Estimated by a model fitted to DFT

Crystal; Functional; Remark; Work of separation [J/m²]
InGaAs2(001) [zincblende (100)] on ThOTe(001); surrogate r2SCAN+rVV10; -; 0.5
BP(110) on Bi2Te3(0001); surrogate r2SCAN+rVV10; -; 0.3
LaSn3(111) on CoSi2(111); surrogate r2SCAN+rVV10; -; 2.1
MgB2(10-10) on NbAs(001); surrogate r2SCAN+rVV10; -; 5.1
InP(100) on ScF3(100); surrogate r2SCAN+rVV10; -; 1
cubic TaN(100) on rhombohedral MoS2(0001); surrogate r2SCAN+rVV10; this method failed a lab check: work of separation; 1.1
tetragonal YSi2(001) on RbHoS2(11-20); surrogate r2SCAN+rVV10; this method failed a lab check: work of separation; 0.7
TaRu(110) on Ag(100); surrogate r2SCAN+rVV10; -; 2.9